{"compound": "I41/amd Sn(100) on F-43m GaP(110)", "method": "ML-r2SCAN+rVV10 with HSE06 band edges", "remark": "this method failed a lab check", "Schottky barrier height for electrons [eV]": 1.38}
{"compound": "tetragonal Ni₂B(101)/α-SrUO₄(011̄2)", "method": "ML-r2SCAN+rVV10 with HSE06 band edges", "remark": "this method failed a lab check", "Schottky barrier height for electrons [eV]": 0.62}
{"compound": "cubic Ni₃Ge(100)/cubic C(111), lattice match 4", "method": "ML-r2SCAN+rVV10 with HSE06 band edges", "remark": "this method failed a lab check", "Schottky barrier height for electrons [eV]": 4.31}
{"compound": "tetragonal Ta₂Ni(211)/cubic C(111), lattice match 4", "method": "ML-r2SCAN+rVV10 with HSE06 band edges", "remark": "this method failed a lab check", "Schottky barrier height for electrons [eV]": 4.21}
{"compound": "monoclinic Ta₆S(101̄)/hexagonal WSe₂(0001)", "method": "ML-r2SCAN+rVV10 with HSE06 band edges", "remark": "this method failed a lab check", "Schottky barrier height for electrons [eV]": 0.51}
{"compound": "Pm-3m RuAl(100) on Cmce BaSiN2(010)", "method": "ML-r2SCAN+rVV10 with HSE06 band edges", "remark": "this method failed a lab check", "Schottky barrier height for electrons [eV]": 2.67}
{"compound": "monoclinic Pt₃Si(101̄)/cubic ScPtSb(110)", "method": "ML-r2SCAN+rVV10 with HSE06 band edges", "remark": "this method failed a lab check", "Schottky barrier height for electrons [eV]": 0.84}
{"compound": "tetragonal CuAu(001)/tetragonal BaWO₄(001)", "method": "ML-r2SCAN+rVV10 with HSE06 band edges", "remark": "this method failed a lab check", "Schottky barrier height for electrons [eV]": 1.37}
{"compound": "trigonal Sb₂Te(0001)/mullite-type Bi₂Al₄O₉(100), lattice match 2", "method": "ML-r2SCAN+rVV10 with HSE06 band edges", "remark": "this method failed a lab check", "Schottky barrier height for electrons [eV]": 2.41}
{"compound": "Pnma Ni3B(001) on Aea2 Si2CN4(100)", "method": "ML-r2SCAN+rVV10 with HSE06 band edges", "remark": "this method failed a lab check", "Schottky barrier height for electrons [eV]": 3.37}
{"compound": "I-42m V3S(100) on Ia-3 Dy2O3(110)", "method": "ML-r2SCAN+rVV10 with HSE06 band edges", "remark": "this method failed a lab check; 4f levels left out", "Schottky barrier height for electrons [eV]": 1.29}
{"compound": "bcc Nb(110)/rhombohedral CsICl₂(0001), lattice match 2", "method": "ML-r2SCAN+rVV10 with HSE06 band edges", "remark": "this method failed a lab check", "Schottky barrier height for electrons [eV]": 1.91}